Estimates, from a fitted model

# ML-estimated band-gap energy [electronvolts]; ML-estimated volume per atom [Å^3]
Cd0.68Zn0.32O is 2.66, 12.98
SnAlSbO4 is 2.79, 14.91
NaSi3P3 is 2.22, 21.3
Cu4Zn(GeSe3)2 (C2) is 1.13, 21.3
Ba2B3Ag is 1.36, 21.9
Na2Cd(SiS3)2 is 3.26, 23.1
CsFe2LiS4 is 1.21, 24.4
CsSmSrSe3 is 2.91, 33.1
RbZn2BCl2S3 is 4.94, 25.7
TbGdSe3 (Pnma, no. 62) is 1.45, 25.4
Al0.28Ga2.72Fe is 0.39, 15.80
Nd0.5Pr1.5Te4O11 is 3.66, 15.55
Ba2Mn2Sb2S is 0.53, 30.0
Ge2Te4Cl2O11 is 4.29, 16.36
Ho(InS2)3 is 1.19, 22.0
RbTaCs2Se4 is 2.73, 38.5
EuLiAsTe4 (Ama2, no. 40) is 0.74, 30.6
Cs3Y6ClO10 is 5.21, 18.59
SbAuSe2 is 0.73, 24.5
Tl2SnAs1.9In0.1S6 is 1.71, 25.4
Cu2EuGeO0.24S3.76 is 2.22, 20.1
Ca0.8Ba0.2F2 is 10.89, 14.65
RbSn6Sb4I9O8 is 2.01, 28.9
Ga0.8Fe0.2P is 1.13, 18.92